Short answer: ML-estimated band gap of Al0.8In0.2As0.75Sb0.25 is 1.7 eV.
Short answer: ML-estimated thermal conductivity of CrNiH4F4 is 2.2 W/(m K).
Short answer: ML-estimated Young's modulus of Sr2YCd3O7 is 133 GPa.
Short answer: ML-estimated atomic volume of Nd4Si2Sb8Cl2O29 is 16.0 Å³.